Machine-learning estimates for possibly hypothetical materials.

[ML-r2SCAN+U and HSE06] FeSnBr2F2 [P4/m]: ε∞ = 3.9